crystal; symmetry; theory; remark; result
K2Cu5Si4O14; Iba2; ML-DFT-r2SCAN; -; electron band mass 15.3 m_e
Cu4S2Cl5; Pc; ML-DFT-PBEsol; -; bulk modulus B 29.5 GPa
CdTe(001) with a TaN overlayer; -; ML-DFT-r2SCAN; -; specific interfacial energy -0.45 J/m2
amorphous Sr50Y36Si14 oxide; -; ML-DFT-HSE06; a learned potential made the glass; predicted Eg (with band tails) 4.53 eV
cubic In2O3(110) on top of cubic BaZrO3(100), fit 2; -; ML-r²SCAN+rVV10; this method failed a lab check; ideal work of separation 2.04 J/m2
ScCoGe3; Cmmm; ML-DFT-r2SCAN; -; rigidity modulus 56 GPa
Ni9Cu2Ga; P4/mmm; ML-DFT-r2SCAN; -; rigidity modulus 87 GPa
MnVSi3O9; Imm2; ML-r²SCAN+U; -; rigidity modulus 47.1 GPa
melt-quenched amorphous Lu15P9Sc55Se21; -; ML-r²SCAN+rVV10; a learned potential made the glass; Young modulus 71 GPa
MnMgTe2Ge2; I4/mcm; ML-DFT-HSE06; -; predicted band gap Eg 0.58 eV
HfPdAu6; C2/m; ML-DFT-r2SCAN; -; rigidity modulus 35.4 GPa
InxGa1−xAs (x = 0.8125)–In0.4375Al0.5Ga0.0625As heterointerface, pseudomorphic on GaAs(110); -; ML-HSE06+SOC; this method failed a lab check; Ec(In0.4375Al0.5Ga0.0625As) - Ec(In0.8125Ga0.1875As) 0.59 eV